Surrogate-model predictions

crystal & method & remark & result \\
\hline
film of Al(100) on IrF$_{3}$(01-12) & ML-estimated r2SCAN+rVV10 & this method failed a lab check: work of separation & separation work 2.26 J/m2 \\
film of V$_{3}$B$_{2}$(201) on TaN(10-10) [P-6m2] & ML-estimated r2SCAN+rVV10 & - & separation work 3.52 J/m2 \\
film of Rh$_{2}$P(100) on Bi$_{2}$S$_{3}$(100) & ML-estimated r2SCAN+rVV10 & this method failed a lab check: work of separation & separation work 1.99 J/m2 \\
film of MgB$_{2}$(10-11) on YAg(110) & ML-estimated r2SCAN+rVV10 & - & separation work 2.39 J/m2 \\
Fm-3m LaBi(100) on Fm-3m NaF(100) & ML-estimated r2SCAN+rVV10 & this method failed a lab check: work of separation & separation work 0.56 J/m2 \\
TiAl(101)/Sr-terminated SrMoO$_{3}$(001) interface & ML-estimated r2SCAN+rVV10 & this method has passed no lab check, and failed one on pairs that react & ideal work of separation (W$_{sep}$) 1.26 J/m2 \\
film of LuIr$_{2}$(111) on Ta$_{2}$Te$_{3}$(20-1) & ML-estimated r2SCAN+rVV10 & - & separation work 1.56 J/m2 \\
film of Al(111) on LaOF(101) & ML-estimated r2SCAN+rVV10 & this method failed a lab check: work of separation & separation work 1.04 J/m2 \\
Fm-3m BaF2(110) on F-43m InAs(100) & ML-estimated r2SCAN+rVV10 & - & separation work 0.6 J/m2 \\
Pm-3m CuAu3(100) on Pm-3m CsBr(100) & ML-estimated r2SCAN+rVV10 & this method failed a lab check: work of separation & separation work 0.58 J/m2 \\
film of BaAg$_{5}$(10-10) on KO(111) & ML-estimated r2SCAN+rVV10 & this method failed a lab check: work of separation & separation work 0.44 J/m2 \\
Pm-3m TmAu(110) on Fddd Ag2SeO4(011) & ML-estimated r2SCAN+rVV10 & this method failed a lab check: work of separation & separation work 2.8 J/m2 \\
R-3m SrCN2(01-12) on Pca21 CoAsS(120) & ML-estimated r2SCAN+rVV10 & - & separation work 0.61 J/m2 \\
film of Nb$_{3}$Au(100) on TbMg(110) & ML-estimated r2SCAN+rVV10 & - & separation work 2.77 J/m2 \\
film of WB(001) on PtSn$_{2}$(110) & ML-estimated r2SCAN+rVV10 & - & separation work 2.21 J/m2 \\
Fm-3m SrO(100) on Cmc21 K2S3(010) & ML-estimated r2SCAN+rVV10 & - & separation work 0.47 J/m2 \\
film of CuTe(001) on Y$_{3}$TaO$_{7}$(110) & ML-estimated r2SCAN+rVV10 & this method failed a lab check: work of separation & separation work 0.36 J/m2 \\
film of Na$_{2}$PtO$_{2}$(001) on CaTiO$_{3}$(001) & ML-estimated r2SCAN+rVV10 & - & separation work 0.82 J/m2 \\
film of Ta$_{4}$N$_{5}$(100) on β-W(111) & ML-estimated r2SCAN+rVV10 & - & separation work 4.7 J/m2 \\
film of Pt$_{2}$Si$_{3}$(0001) on Ni$_{3}$Si(110) & ML-estimated r2SCAN+rVV10 & - & separation work 4.31 J/m2 \\
P42/n Nb3Si(100) on Cmcm ZrSi2(010) & ML-estimated r2SCAN+rVV10 & - & separation work 4.02 J/m2 \\
film of Mo$_{2}$C(010) on TiSi(210) & ML-estimated r2SCAN+rVV10 & - & separation work 4.12 J/m2 \\
film of YPt$_{2}$(111) on Na$_{2}$PtO$_{2}$(011) & ML-estimated r2SCAN+rVV10 & this method failed a lab check: work of separation & separation work 1.52 J/m2 \\
P63/mmc Ru(0001) on I-42m Cu2CdGeTe4(110) & ML-estimated r2SCAN+rVV10 & this method failed a lab check: work of separation & separation work 2.38 J/m2 \\